Estimates for ideal, clean interfaces

[ML-r²SCAN+rVV10] ZrSi₂(010)/AlGaN₂(010) [wurtzite (10-10)] junction (remark: this method failed a lab check: work of separation): work of separation = 2.7 J/m²